Estimates, from a fitted model

# ML-estimated band gap [eV]; ML-estimated energy of formation [eV/atom]; ML-estimated Debye temperature [K]; ML-estimated static dielectric constant ε_s; ML-estimated melting temperature T_m [kelvins]
Cd0.5Zn0.5S0.4Se0.6 is 2.35 -0.83 240 9.2 1509
Zn<sub>3</sub>Ag<sub>2</sub>Se<sub>4</sub> is 1.77 -0.57 220 10.3 1298
CsBiTe2 is 0.54 -0.63 150 32.6 1031
MnNiAsO<sub>6</sub> is 1.45 -1.48 540 13.4 1286
AlZr<sub>3</sub>F<sub>15</sub> is 8.34 -3.94 450 7.4 1063
TiSi<sub>2</sub>N<sub>4</sub> is 2.58 -1.32 810 17.8 1984
BaSnAl<sub>2</sub>Se<sub>6</sub> is 2.28 -1.16 210 12.8 1210
ZnBaSeO is 3.33 -2.03 250 13.1 1479
BeSiP<sub>2</sub> is 2.02 -0.50 660 10.2 1990
Er<sub>2</sub>Mo<sub>3</sub>Se<sub>12</sub> is 1.07 -0.80 190 13.4 1174
TiLi<sub>2</sub>Te<sub>3</sub> [Cc] is 0.42 -0.96 190 27.0 1004
Cd<sub>3</sub>V<sub>6</sub>P<sub>2</sub>N<sub>2</sub>O<sub>20</sub> is 2.60 -2.14 370 10.1 1253
Cu<sub>3</sub>NbS<sub>3.82</sub>Se<sub>0.18</sub> is 2.54 -0.71 290 6.2 1404
LaIn<sub>3</sub>Se<sub>6</sub> is 1.06 -1.05 210 22.5 1258
ZnSe<sub>0.02</sub>Mo<sub>0.98</sub>O<sub>4</sub> is 3.71 -1.92 370 8.4 1328
SrCu<sub>1.95</sub>Rb<sub>0.05</sub>SnSe<sub>4</sub> is 1.60 -0.83 220 12.8 1100